Surrogate-model predictions

Formula; Symmetry; Case; Theory; Result
wurtzite AlN; -; nearest-neighbour pair of the N_Al substitutional defect and substitutional Si on the Al site; ML-HSE06; pair binding energy at total charge -1 1.6 eV
2H-WSe2; -; first-neighbour pair formed by one Mo atom in place of a host W atom and the Al-on-W substitution; ML-predicted HSE06; binding energy, neutral complex from neutral partners -0.03 eV
quartz (SiO2); P3221; complex of Ca at a site normally held by Si and Be occupying one Si site at nearest-neighbour separation; ML-predicted HSE06; pair binding energy (Be_Si(-2) + Ca_Si(-2) → Be_Si–Ca_Si(-4)) -2.41 eV
wurtzite BeO; -; V_O-Na_i pair; ML-predicted HSE06; energy gain upon v_O(-2) + Na_i(+1) → v_O–Na_i(-1) 4.23 eV